Machine-learning estimates, not calculations

Rh(111) on top of β-silicon nitride-structured Si3N4(10−10) / surrogate r2SCAN+rVV10 (remark: this method failed its lab check) / W_sep: 2.75 J/m²
hexagonal BN(0001)/tetragonal HfGeO4(103) interface / surrogate r2SCAN+rVV10 / W_sep: 0.42 J/m²
cubic V3Sn(111)/4H SiC(10-10) interface / surrogate r2SCAN+rVV10 (remark: this method failed a lab check: work of separation) / W_sep: 3.75 J/m²
tetragonal V3S(110)/tetragonal Mo2B(101) interface / surrogate r2SCAN+rVV10 / W_sep: 4.47 J/m²
cubic VIr3(110)/cubic CsBr(110) interface / surrogate r2SCAN+rVV10 (remark: this method failed a lab check: work of separation) / W_sep: 0.68 J/m²
tetragonal Zr2Ni(211)/tetragonal Ti5Te4(110) interface / surrogate r2SCAN+rVV10 / W_sep: 1.91 J/m²
P212121 BeO2H2(011) on P212121 BaGeO3(001) / surrogate r2SCAN+rVV10 / W_sep: 0.82 J/m²
Pm-3m YZn(111) on Pm-3n V3Ge(111) / surrogate r2SCAN+rVV10 / W_sep: 3.23 J/m²